Predictions of a model fitted to DFT for known or invented materials.

Calculations on the Ti2Ga3/Si(110) interface with ML-r²SCAN with HSE06 band edges (remark: this method failed a lab check) yield a φBn of 0.37 eV. With ML-r²SCAN with HSE06 band edges, we obtain for the ScIn3/ZnO(000-1) interface (remark: this method failed a lab check) a φBn of 0.12 eV. With ML-r²SCAN with HSE06 band edges, we obtain for the Pt3Sn/InGaP2(001) interface (remark: this method failed a lab check) a φBn of 0.89 eV. Calculations on HfZn2 on AlAs(110) with ML-r²SCAN with HSE06 band edges (remark: this method failed a lab check) yield a φBn of 0.74 eV. Calculations on the TiN/Si(111) interface, with Ga segregation with ML-r²SCAN with HSE06 band edges (remark: this method failed a lab check) yield a φBn of 0.58 eV. With ML-r²SCAN with HSE06 band edges, we obtain for RhO2 on ZnS(001) (remark: this method failed a lab check) a φBn of 2.47 eV. Calculations on RhTe2 on AlN(0001) with ML-r²SCAN with HSE06 band edges (remark: this method failed a lab check) yield a φBn of 1.93 eV. With ML-r²SCAN with HSE06 band edges, we obtain for the V3Pt/4H-SiC(0001) interface (remark: this method failed a lab check) a φBn of 1.06 eV. With ML-r²SCAN with HSE06 band edges, we obtain for RhPb2 on Si(111) (remark: this method failed a lab check) a φBn of 0.63 eV. With ML-r²SCAN with HSE06 band edges, we obtain for the Ti3Cu4/GaSb(110) interface (remark: this method failed a lab check) a φBn of 0.25 eV. With ML-r²SCAN with HSE06 band edges, we obtain for the GdSi/Ge(111) interface (remark: this method failed a lab check; 4f levels left out) a φBn of 0.43 eV. With ML-r²SCAN with HSE06 band edges, we obtain for the CaSi2/GaAs(100) interface (remark: this method failed a lab check) a φBn of 0.38 eV. With ML-r²SCAN with HSE06 band edges, we obtain for the Nb3Rh/Ge(111) interface (remark: this method failed a lab check) a φBn of 0.53 eV. Calculations on the PtTe2/AlN(0001) interface with ML-r²SCAN with HSE06 band edges (remark: this method failed a lab check) yield a φBn of 1.64 eV. With ML-r²SCAN with HSE06 band edges, we obtain for the NbPt2/ZnO(0001) interface (remark: this method failed a lab check) a φBn of -0.67 eV. With ML-r²SCAN with HSE06 band edges, we obtain for V3Pd on ZnTe(110) (remark: this method failed a lab check) a φBn of 1.00 eV. With ML-r²SCAN with HSE06 band edges, we obtain for the Hf5Si3/AlN(0001) interface (remark: this method failed a lab check) a φBn of 2.03 eV. Calculations on the Zr3Si2/AlP(001) interface with ML-r²SCAN with HSE06 band edges (remark: this method failed a lab check) yield a φBn of 0.49 eV. With ML-r²SCAN with HSE06 band edges, we obtain for the CuGa2/Si(100) interface, with Ca segregation (remark: this method failed a lab check) a φBn of 0.35 eV. With ML-r²SCAN with HSE06 band edges, we obtain for the VCoSi/β-Ga2O3(001) interface (remark: this method failed a lab check) a φBn of 0.26 eV. With ML-r²SCAN with HSE06 band edges, we obtain for the TiRe/β-Ga2O3(001) interface (remark: this method failed a lab check) a φBn of -0.11 eV. With ML-r²SCAN with HSE06 band edges, we obtain for the Be2Fe/In2AsP(001) interface (remark: this method failed a lab check) a φBn of -0.14 eV. Calculations on the AuSn/Ge(100) interface with ML-r²SCAN with HSE06 band edges (remark: this method failed a lab check) yield a φBn of 0.65 eV. With ML-r²SCAN with HSE06 band edges, we obtain for the Hf3Rh5/GaAs(100) interface (remark: this method failed a lab check) a φBn of 0.57 eV. With ML-r²SCAN with HSE06 band edges, we obtain for ZrGe on Cd2SeTe(110) (remark: this method failed a lab check) a φBn of -0.19 eV. With ML-r²SCAN with HSE06 band edges, we obtain for the HfSn/ZnO(10-10) interface (remark: this method failed a lab check) a φBn of -0.35 eV. With ML-r²SCAN with HSE06 band edges, we obtain for the Ni2In/6H-SiC(000-1) interface (remark: this method failed a lab check) a φBn of 1.16 eV. Calculations on the RhTe/6H-SiC(0001) interface with ML-r²SCAN with HSE06 band edges (remark: this method failed a lab check) yield a φBn of 0.81 eV. Calculations on WSi2 on diamond(001) with ML-r²SCAN with HSE06 band edges (remark: this method failed a lab check) yield a φBn of 4.49 eV. Calculations on Mo3Os on ZnO(000-1) with ML-r²SCAN with HSE06 band edges (remark: this method failed a lab check) yield a φBn of 0.15 eV. Calculations on the Mg2Y/c-BN(001) interface with ML-r²SCAN with HSE06 band edges (remark: this method failed a lab check) yield a φBn of 3.22 eV. With ML-r²SCAN with HSE06 band edges, we obtain for the VPt/Si(110) interface, with N segregation (remark: this method failed a lab check) a φBn of 0.65 eV.